A fitted model's guesses (not simulated directly).

ML-r²SCAN+rVV10 gives V(110)/1L-Sb2Te3 a unrelaxed work of separation of 3.9 J/m².
ML-r²SCAN+rVV10 gives monolayer PdS2 on Cr(100) a unrelaxed work of separation of 6.5 J/m².